Within ML-r2SCAN, the interface between crystalline TcW and ZrO2, with 7 O/nm² at the interface (remark: a learned potential made the glass) is found to have a work of separation W_sep without relaxation of 2.75 J m⁻².
Within ML-r2SCAN, the interface between SiPt and SiO2 (remark: a learned potential made the glass) is found to have a work of separation W_sep without relaxation of 0.66 J m⁻².
the interface between Ir3Ag and ZrO2 was studied in ML-r2SCAN (remark: a learned potential made the glass), where its work of separation W_sep without relaxation equals 1.18 J m⁻².
Zr3Be on amorphous ZrO2 was studied in ML-r2SCAN (remark: a learned potential made the glass), where its work of separation W_sep without relaxation equals 4.14 J m⁻².